Estimated by a model fitted to DFT

1. polar orthorhombic HfO2, Sn atom occupying a Hf site beside substitutional Lu on the Hf sublattice: surrogate HSE06 charge-conserving binding energy for Lu_Hf(-1) + Sn_Hf(-2) → Lu_Hf–Sn_Hf(-3) -0.18 eV
2. 4H-SiC, Ca interstitial [+2]: estimated r2SCAN migration barrier 2.33 eV